Estimates for ideal, clean interfaces

| Crystal | Method | Remark | Result |
|---|---|---|---|
| Pb(001) deposited on rhombohedral perovskite-structured LaAlO₃(11−20) | ML-estimated r2SCAN+rVV10 | this method failed a lab check: a work of adhesion's change between two substrates | work of interfacial separation per unit area 0.45 J/m2 |
| cubic NiAl(110) deposited on rock-salt TbTe(100) | ML-estimated r2SCAN+rVV10 | - | interface separation energy 1.32 J/m2 |
| L12 CuAu₃(110) deposited on orthorhombic BiInO₃(100) | ML-estimated r2SCAN+rVV10 | this method failed a lab check: work of separation | interface separation energy 1.45 J/m2 |
| Pd(111) on Ti-ended Ti5Si3(10−11) (Mn5Si3 structure) | ML-estimated r2SCAN+rVV10 | this method has passed no lab check, and failed one on pairs that react | work of interfacial separation per unit area 4.63 J/m2 |
| Cmcm SrSn(010) on Pm-3m SrHg(110) | ML-estimated r2SCAN+rVV10 | - | interface separation energy 0.76 J/m2 |
| hexagonal Zr(10-11) deposited on hexagonal Re(10-11) | ML-estimated r2SCAN+rVV10 | - | interface separation energy 5.09 J/m2 |
| rhombohedral Th₃N₄(0001) deposited on cubic ZnS(110) | ML-estimated r2SCAN+rVV10 | - | interface separation energy 0.62 J/m2 |
| P63/mmc La(0001) on Fm-3m HgPo(100) | ML-estimated r2SCAN+rVV10 | - | interface separation energy 2.63 J/m2 |
| Al(111) deposited on rock salt-structured VC(001) | ML-estimated r2SCAN+rVV10 | this method has passed no lab check, and failed one on pairs that react | work of interfacial separation per unit area 1.79 J/m2 |
| rhombohedral LaCuO₃(11-20) deposited on orthorhombic perovskite NaMgF₃(010) | ML-estimated r2SCAN+rVV10 | this method failed a lab check: work of separation | interface separation energy 0.77 J/m2 |
| trigonal SrMg₂As₂(0001) deposited on orthorhombic La₃TaO₇(110) | ML-estimated r2SCAN+rVV10 | - | interface separation energy 0.92 J/m2 |
| TaN(10-11) (P-62m) deposited on scheelite CaWO₄(001) | ML-estimated r2SCAN+rVV10 | this method failed a lab check: work of separation | interface separation energy 1.68 J/m2 |